Rough figures, taken from calculations and perturbed at random

compound  space group  case  theory  remark  transition level above valence band (-1/-3) [eV]
monoclinic zirconium oxide  No. 14  defect pair of substitutional calcium on the zirconium site and substitutional yttrium on the zirconium site  approximate HSE06  the host may rearrange around Ca_Zr–Y_Zr(-1)  1.74